According to ML-r²SCAN+rVV10 with HSE06 band edges, I-42d ZnSnP2(110) on Pmc21 AlGaN2(100) [wurtzite (11-20)] has a valence band step from the substrate to the film of 1.6 eV.

At the ML-G0W0 with spin-orbit coupling level, Bi<sub>2</sub>LiAgTe<sub>4</sub> [#10] shows a predicted electronic band gap of 0.4 eV.